* interface of β-Al₀.₂₅In₀.₅Ga₁.₂₅O₃ with β-(Al₀.₇₅In₀.₂₅)₂O₃, (2̄01) orientation, at the in-plane lattice constant of β-In₀.₂₅Ga₁.₇₅O₃: an ML model of a dielectric-dependent hybrid + spin-orbit coupling (remark: this method failed a lab check) hole barrier from the first layer into the second 0.4 eV